According to ML-r2SCAN, quasi-harmonic to first order, GaB2 [P6/mmm] has a mean linear thermal expansion at 300 K by r2SCAN of 15.2 10⁻⁶/K.
According to ML-DFT (r2SCAN), ZrTa2Ga4Sn2 [Pbcm] has a mean linear thermal expansion at 300 K of 10.4 ppm/K.